Neural-network predictions for real and hypothetical materials (not calculations):

Within ML-DFT-r2SCAN, Ge3Ni8Co (R3m) is found to have a plasma frequency along the direction where it is lowest of 2.18 eV. Within ML-DFT-r2SCAN, Ga5PtS4 (I4/mmm) is found to have a longitudinal sound velocity of 4.59 km s⁻¹.